Output of a DFT surrogate

ML-r²SCAN+rVV10 gives Gd$_{2}$PbAt$_{2}$ (space group P$\bar{3}$m1, trigonal) (remark: without LO-TO splitting) a highest-frequency Γ mode without LO–TO splitting of 140 1/cm. ML-r²SCAN with HSE06 band edges predicts that P on As's site in Ga4AsP3 (space group P-43m) (in the growth that favours it most) (remark: further charges may be stable) has a formation energy with the Fermi level at midgap of -0.04 eV.